Estimated by a model fitted to DFT

4H-silicon carbide, titanium–tantalum complex (Ti_Si–Ta_Si); ML-HSE06 (remark: shallow levels aren't counted); transition level above valence band (0/-1): 2.78 eV
beta-Ga2O3 (C2/m), Nb on Ga's site next to Y on Ga's site; ML-estimated HSE06 (remark: shallow levels aren't counted); transition level above valence band (+2/+1): 2.83 eV
monoclinic hafnium dioxide (P2₁/c, No. 14), copper–vacancy complex (Cuᵢ–V_Hf); ML-estimated HSE06 (remark: shallow levels aren't counted); transition level above valence band (+2/+1): 0.94 eV